This document contains no calculations or measurements, only machine-learned estimates of what each named method would give. Some random noise has been added.

The ML-r2SCAN data give the interfacial segregation energy (energy at the preferred interface site, taking the semiconductor interior as zero) for Be substituting for Si at the Si(111) face beneath a layer of Ir2Si (remark: an idealized interface) as about -1.6 eV.
The entry for B on the Si sublattice at the plane of contact between YGa and Si(111) (remark: an idealized interface) records the ML-r2SCAN interfacial segregation energy as -0.6 eV.
In the ML-r2SCAN description of the amorphous Ho2Si2O7/Si(001) interface with an interstitial Ru atom (remark: an idealized interface; a learned potential made the glass), the segregation energy (energy change on moving the dopant from inside the semiconductor to its most stable interface site) is about -0.4 eV.
Our ML-r2SCAN estimate of the segregation energy (negative when the best interface site is more stable than a site inside the semiconductor) for the In_Si substitutional defect sitting between the C49-TiSi2 (C49) film and the SiGe(001) surface (remark: an idealized interface) is -0.7 eV.
For the PdSi/Si(110) heterointerface hosting the Co interstitial (remark: an idealized interface), the dopant segregation energy (positive if the dopant prefers the semiconductor interior to every interface site) expected from ML-r2SCAN is -2.0 eV.
ML-r2SCAN | the WGe2/Ge(111) heterointerface hosting a substitutional C atom (remark: an idealized interface) | best-site segregation energy (interface minus semiconductor interior) | -1.5 eV
For Bi substituting for Ge where YNi meets Ge(110) (remark: an idealized interface), ML-r2SCAN gives the best-site segregation energy as -1.3 eV.
At the ML-r2SCAN level, the segregation energy (negative when the best interface site is more stable than a site inside the semiconductor) for an interstitial C atom placed at the YSi-on-SiGe(110) interface (remark: an idealized interface) is -2.19 eV.
Modelling the Ru interstitial at the buried interface of amorphous ZrO1.71N0.19-covered SiGe3(001) (remark: an idealized interface; a learned potential made the glass) with ML-r2SCAN, one finds that the dopant segregation energy is -1.2 eV.
For the bulk-to-interface segregation energy for an extra Cu atom between lattice sites at the interface of Ge(001) with an overlayer of amorphous La0.6Al0.4O1.5 (remark: an idealized interface; a learned potential made the glass), the ML-r2SCAN value is -0.8 eV.
